ML-r²SCAN+rVV10 predicts that a film of bcc Li(100) on bcc V(110) (remark: this method failed a lab check) has a work of separation of 1.98 J m⁻². ML-r²SCAN+rVV10 gives a film of cubic TiN(100) on cubic La2O3(110) (remark: this method failed a lab check) a work of separation of 0.98 J m⁻². ML-r²SCAN+rVV10 gives a film of hexagonal MoTe2(0001) on rhombohedral LaAlO3(01-12), lattice match 3 (remark: this method failed a lab check) a work of separation of 0.40 J m⁻². ML-r²SCAN+rVV10 predicts that F-43m GaAs(111)B on F-43m InAs(110) (remark: this method failed a lab check) has a work of separation of 0.99 J m⁻². ML-r²SCAN+rVV10 predicts that a film of scheelite-type SrZnF4(101) on orthorhombic AlInN2(010) [wurtzite (10-10)] (remark: this method failed a lab check) has a work of separation of 1.66 J m⁻². ML-r²SCAN+rVV10 predicts that a film of cubic GaAs(110) on tetragonal LaOCl(001) (remark: this method failed a lab check) has a work of separation of 0.25 J m⁻². ML-r²SCAN+rVV10 gives a film of cubic HfN(100) on monoclinic HfTe3(001) (remark: this method failed a lab check) a work of separation of 1.53 J m⁻². ML-r²SCAN+rVV10 predicts that a film of orthorhombic FeSe2(101) on cubic Si(110), lattice match 3 (remark: this method failed a lab check) has a work of separation of 1.59 J m⁻². ML-r²SCAN+rVV10 predicts that a film of cubic Fe4N(111) on rhombohedral MgB9N(0001) (remark: this method failed a lab check) has a work of separation of 4.21 J m⁻². ML-r²SCAN+rVV10 gives a film of trigonal MgI2(0001) on orthorhombic LaAsTe(001) (remark: this method failed a lab check) a work of separation of 0.29 J m⁻². ML-r²SCAN+rVV10 gives Fm-3m Au(111) on Pm-3m CsPbBr3(110), fit 3 (remark: this method failed a lab check) a work of separation of 0.49 J m⁻². ML-r²SCAN+rVV10 gives a film of cubic LiCl(100) on kesterite Cu2ZnGeTe4(001) (remark: this method failed a lab check) a work of separation of 0.23 J m⁻². ML-r²SCAN+rVV10 predicts that a film of cubic AuZn(100) on cubic Si(100) (remark: this method failed a lab check) has a work of separation of 2.48 J m⁻². ML-r²SCAN+rVV10 gives Fm-3m ZrC(100) on Pnma Ni2Si(001) (remark: this method failed a lab check) a work of separation of 3.00 J m⁻². ML-r²SCAN+rVV10 predicts that a film of orthorhombic IrGe(001) on orthorhombic MgSiN2(010) (remark: this method failed a lab check) has a work of separation of 1.92 J m⁻². ML-r²SCAN+rVV10 gives a film of α-Pa(101) on monoclinic YTaO4(010) (remark: this method failed a lab check) a work of separation of 1.46 J m⁻².